{"formula": "YCu₂ on top of 3C-SiC(001)", "xc": "ML-r²SCAN with HSE06 band edges", "remark": "this method failed a lab check", "Schottky barrier Φn [eV]": 0.48}
{"formula": "CaPb₃ on top of AlGaAs₂(001)", "xc": "ML-r²SCAN with HSE06 band edges", "remark": "this method failed a lab check", "Schottky barrier Φn [eV]": 0.81}
{"formula": "ErAs on top of 3C-SiC(110)", "xc": "ML-r²SCAN with HSE06 band edges", "remark": "this method failed a lab check; 4f levels left out", "Schottky barrier Φn [eV]": 0.70}
{"formula": "ScSn₂ on top of GaN(000-1)", "xc": "ML-r²SCAN with HSE06 band edges", "remark": "this method failed a lab check", "Schottky barrier Φn [eV]": 0.44}
{"formula": "Sc5Si3 on GaAs(001)", "xc": "ML-r²SCAN with HSE06 band edges", "remark": "this method failed a lab check", "Schottky barrier Φn [eV]": 0.40}
{"formula": "V on top of 6H-SiC(000-1)", "xc": "ML-r²SCAN with HSE06 band edges", "remark": "this method failed a lab check", "Schottky barrier Φn [eV]": 0.81}
{"formula": "OsO₂ on top of ZnSe(001)", "xc": "ML-r²SCAN with HSE06 band edges", "remark": "this method failed a lab check", "Schottky barrier Φn [eV]": 1.78}
{"formula": "LaPt5 on InP(001)", "xc": "ML-r²SCAN with HSE06 band edges", "remark": "this method failed a lab check", "Schottky barrier Φn [eV]": 0.34}
{"formula": "TiPt₈ on top of InGaAs₂(001)", "xc": "ML-r²SCAN with HSE06 band edges", "remark": "this method failed a lab check", "Schottky barrier Φn [eV]": 0.03}
{"formula": "HfGa₃ on top of Si(111)", "xc": "ML-r²SCAN with HSE06 band edges", "remark": "this method failed a lab check", "Schottky barrier Φn [eV]": 0.45}
{"formula": "Ir₂P on top of 6H-SiC(000-1)", "xc": "ML-r²SCAN with HSE06 band edges", "remark": "this method failed a lab check", "Schottky barrier Φn [eV]": 0.91}
{"formula": "PtBi on top of CdZnTe₂(001)", "xc": "ML-r²SCAN with HSE06 band edges", "remark": "this method failed a lab check", "Schottky barrier Φn [eV]": 0.75}
{"formula": "ZrAl₃ on top of Ga₂AsSb(110)", "xc": "ML-r²SCAN with HSE06 band edges", "remark": "this method failed a lab check", "Schottky barrier Φn [eV]": 0.08}
{"formula": "NiZn on top of GaSb(110)", "xc": "ML-r²SCAN with HSE06 band edges", "remark": "this method failed a lab check", "Schottky barrier Φn [eV]": 0.30}
{"formula": "YIn on top of Si(111), with Mo segregated at the interface", "xc": "ML-r²SCAN with HSE06 band edges", "remark": "this method failed a lab check", "Schottky barrier Φn [eV]": 0.36}
{"formula": "Er₂Pt on top of β-Ga₂O₃(001)", "xc": "ML-r²SCAN with HSE06 band edges", "remark": "this method failed a lab check; 4f levels left out", "Schottky barrier Φn [eV]": -0.12}
{"formula": "PdCoO₂ on top of 6H-SiC(000-1)", "xc": "ML-r²SCAN with HSE06 band edges", "remark": "this method failed a lab check", "Schottky barrier Φn [eV]": 1.51}
{"formula": "LaPd3 on AlGaN2(0001)", "xc": "ML-r²SCAN with HSE06 band edges", "remark": "this method failed a lab check", "Schottky barrier Φn [eV]": 1.54}
{"formula": "WIr on top of InGaP₂(001)", "xc": "ML-r²SCAN with HSE06 band edges", "remark": "this method failed a lab check", "Schottky barrier Φn [eV]": 0.81}
{"formula": "Y₅Si₃ on top of SiGe(110)", "xc": "ML-r²SCAN with HSE06 band edges", "remark": "this method failed a lab check", "Schottky barrier Φn [eV]": 0.54}
{"formula": "IrSn₂ on top of H-terminated diamond(110)", "xc": "ML-r²SCAN with HSE06 band edges", "remark": "this method failed a lab check", "Schottky barrier Φn [eV]": 4.91}
{"formula": "AuGa on top of AlGaAs₂(001)", "xc": "ML-r²SCAN with HSE06 band edges", "remark": "this method failed a lab check", "Schottky barrier Φn [eV]": 1.07}
{"formula": "YPb3 on 4H-SiC(0001)", "xc": "ML-r²SCAN with HSE06 band edges", "remark": "this method failed a lab check", "Schottky barrier Φn [eV]": 1.38}
{"formula": "Ti₅Sn₃ on top of O-terminated diamond(111)", "xc": "ML-r²SCAN with HSE06 band edges", "remark": "this method failed a lab check", "Schottky barrier Φn [eV]": 3.20}